Estimated by a model fitted to DFT

HfO2 [Pca21], La on the Hf sublattice directly beside the Li_Hf substitutional defect by surrogate HSE06 => binding energy for La_Hf(0) + Li_Hf(+1) → La_Hf–Li_Hf(+1) 1.31 eV
ZrO2, C on interstitial sites carrying total charge +2, monoclinic by ML-estimated r2SCAN => migration barrier 1.41 eV
SiC, S interstitial [-2], 4H by estimated r2SCAN => energy barrier for diffusion (excluding formation) 1.61 eV